Machine-learning estimates, not calculations

formula; theory; remark; work of separation [J/m²]
Ir(111)–rutile-structured OsO2(101) interface; estimated r2SCAN+rVV10; this method has passed no lab check, and failed one on pairs that react; 2.53
P42/mnm GeO2(100) on Pbcn CaB2O4(001); estimated r2SCAN+rVV10; -; 0.69
Pm-3m VRh3(100) on Cmcm YSi(010); estimated r2SCAN+rVV10; -; 3.28
Pmmn Cu3Sn(001) on R-3m Cs2O(0001); estimated r2SCAN+rVV10; this method failed a lab check: work of separation; 0.46
tetragonal Rb2HgO2(001) on top of rhombohedral CuGaO2(01-12); estimated r2SCAN+rVV10; -; 0.35
Re(0001)–CuAl2-structured Ta2B(101) interface; estimated r2SCAN+rVV10; this method has passed no lab check, and failed one on pairs that react; 5.08
F-43m TaRuSb(110) on Pnma YCrO3(001); estimated r2SCAN+rVV10; -; 2.36
cubic La(110) on top of cubic KBr(110); estimated r2SCAN+rVV10; this method failed a lab check: work of separation; 0.51
Pm-3m ZrRu(110) on Pnma Ca2Si(100); estimated r2SCAN+rVV10; this method failed a lab check: work of separation; 1.73
C2/m CuAl(11-2) on Pm-3m Sc3InN(110); estimated r2SCAN+rVV10; -; 2.59
cubic AlAs(110) on top of trigonal BaMg2Bi2(10-11); estimated r2SCAN+rVV10; -; 0.57
Re(0001)–Al-ended 211 MAX-structured V2AlC(0001) interface; estimated r2SCAN+rVV10; this method has passed no lab check, and failed one on pairs that react; 4.32
hexagonal TiB2(10-11) on top of hexagonal YSi2(10-10); estimated r2SCAN+rVV10; -; 2.42
La(001)–Mg-ended cubic perovskite-structured KMgF3(001) interface; estimated r2SCAN+rVV10; this method failed a lab check: a work of adhesion's change between two substrates; 0.53
tetragonal FeNi(100) on top of cubic ZnSe(110); estimated r2SCAN+rVV10; this method failed a lab check: work of separation; 1.33
hexagonal ScB2(11-20) on top of hexagonal Zr3Al3C5(0001); estimated r2SCAN+rVV10; -; 2.68